Estimated by a model fitted to DFT

[estimated HSE06] θ-Al2O3 (C2/m), nearest-neighbour configuration of W on the Al sublattice and Te on the O sublattice: association energy for Te_O(0) + W_Al(-2) → Te_O–W_Al(-2) = 1.31 eV